Output of a DFT surrogate for materials that may not exist (not calculations).

According to ML-r²SCAN+rVV10 with HSE06 band edges, strontium at the calcium position in Ca1 Ga2 P2 (space group R-3m) (under the most favorable growth conditions for the defect) (remark: further charges may be stable) has a formation energy with Fermi level in mid gap of 0.09 eV.
According to ML-r²SCAN with HSE06 band edges, the hydrogen interstitial in foordite SnNb2O6 (under the most favorable growth conditions for the defect) (remark: further charges may be stable) has a formation energy with Fermi level in mid gap of 0.54 eV.
At the ML-r²SCAN with HSE06 band edges level, palladium at the silver position in Ag2 Be1 Ge1 Se4 (space group I-4) (under the most favorable growth conditions for the defect) (remark: further charges may be stable) shows a formation energy with Fermi level in mid gap of 1.07 eV.
At the ML-r²SCAN+rVV10 with HSE06 band edges level, cerium at the indium position in Ba1 In2 Se4 (space group Fddd) (under the most favorable growth conditions for the defect) (remark: further charges may be stable) shows a formation energy with Fermi level in mid gap of 1.25 eV.